Surrogate-model predictions

[ML-predicted r2SCAN+rVV10] Pnma Ni3B(011) on a Cmcm CrB(010) substrate: interface separation energy = 4.74 J m⁻²
[ML-predicted r2SCAN+rVV10] I4/mmm Ba2ZrS4(001) on a P-3m1 Hf2N2S(01-11) substrate: interface separation energy = 0.64 J m⁻²